Machine-learning estimates, not calculations

At the ML-HSE level, the Fe-Ti pair (Fe_Al–Ti_Al) in rhombohedral LaAlO₃ shows a complex binding energy (positive if bound) for (Fe_Al–Ti_Al)[2+] formed from Fe_Al[1+] + Ti_Al[1+] of 0.01 eV.